formula & method & remark & Schottky barrier to the conduction band [eV] \\
\hline
AlSb(110)–NiAs interface & ML-r2SCAN with HSE06 band edges & this method failed a lab check & 0.94 \\
ZrW2 on Si(001), with segregated P & ML-r2SCAN with HSE06 band edges & this method failed a lab check & 0.31 \\
Sr on c-BN(001) & ML-r2SCAN with HSE06 band edges & this method failed a lab check & 3.14 \\
Si(100)–TiIr$_3$ interface, with segregated S & ML-r2SCAN with HSE06 band edges & this method failed a lab check & 0.49 \\
diamond(111)–ZrGa interface & ML-r2SCAN with HSE06 band edges & this method failed a lab check & 4.02 \\
MgIr2 on Si(111) & ML-r2SCAN with HSE06 band edges & this method failed a lab check & 0.64 \\
GaN(000-1)–TiSi$_2$ interface & ML-r2SCAN with HSE06 band edges & this method failed a lab check & 0.56 \\
ZnSe(001)–ZrRu interface & ML-r2SCAN with HSE06 band edges & this method failed a lab check & 0.84 \\
Cd$_2$SeTe(001)–ZrGa$_2$ interface & ML-r2SCAN with HSE06 band edges & this method failed a lab check & -0.01 \\
Si(100)–Ca$_2$In interface, with segregated Al & ML-r2SCAN with HSE06 band edges & this method failed a lab check & 0.37 \\
β-Ga$_2$O$_3$(001)–Ru interface & ML-r2SCAN with HSE06 band edges & this method failed a lab check & 1.03 \\
Cd$_2$SeTe(110)–VPt$_3$ interface & ML-r2SCAN with HSE06 band edges & this method failed a lab check & -0.13 \\
Si(100)–V$_2$Ga$_5$ interface, with segregated F & ML-r2SCAN with HSE06 band edges & this method failed a lab check & 0.55 \\
β-Ga$_2$O$_3$(100)–FeGe interface & ML-r2SCAN with HSE06 band edges & this method failed a lab check & 0.62 \\
Si(100)–WNi$_4$ interface, with segregated Ga & ML-r2SCAN with HSE06 band edges & this method failed a lab check & 0.59 \\
CdZnTe$_2$(001)–NbGa$_3$ interface & ML-r2SCAN with HSE06 band edges & this method failed a lab check & 0.61 \\
3C-SiC(110)–Zr$_3$Co interface & ML-r2SCAN with HSE06 band edges & this method failed a lab check & 0.42 \\
VP on AlN(10-10) & ML-r2SCAN with HSE06 band edges & this method failed a lab check & 2.46 \\
NbAl3 on c-BN(110) & ML-r2SCAN with HSE06 band edges & this method failed a lab check & 2.86 \\
La2Ni3 on Si(001), with segregated In & ML-r2SCAN with HSE06 band edges & this method failed a lab check & 0.36 \\
PtSn on CdSe(10-10) & ML-r2SCAN with HSE06 band edges & this method failed a lab check & 0.05 \\
AlN(10-10)–Be$_2$Fe interface & ML-r2SCAN with HSE06 band edges & this method failed a lab check & 2.66 \\
BP(110)–ZrMo$_2$ interface & ML-r2SCAN with HSE06 band edges & this method failed a lab check & 1.14 \\
InP(100)–LaGe interface & ML-r2SCAN with HSE06 band edges & this method failed a lab check & 0.04 \\
ZnO(10-10)–W$_5$Si$_3$ interface & ML-r2SCAN with HSE06 band edges & this method failed a lab check & -0.11 \\
Ta5B6 on BeTe(001) & ML-r2SCAN with HSE06 band edges & this method failed a lab check & 1.98 \\
β-Ga$_2$O$_3$(001)–PdGa interface & ML-r2SCAN with HSE06 band edges & this method failed a lab check & 1.06 \\
Ga$_2$AsP(001)–YSn$_3$ interface & ML-r2SCAN with HSE06 band edges & this method failed a lab check & 0.83 \\
Ga$_2$AsP(001)–Sc$_2$Pt interface & ML-r2SCAN with HSE06 band edges & this method failed a lab check & 0.75 \\
SiGe(100)–Y$_2$Au interface & ML-r2SCAN with HSE06 band edges & this method failed a lab check & 0.24 \\
diamond(100)–Nb$_3$Te interface & ML-r2SCAN with HSE06 band edges & this method failed a lab check & 3.87 \\
β-Ga$_2$O$_3$(100)–Er$_5$Si$_3$ interface & ML-r2SCAN with HSE06 band edges & this method failed a lab check; 4f levels left out & 0.02 \\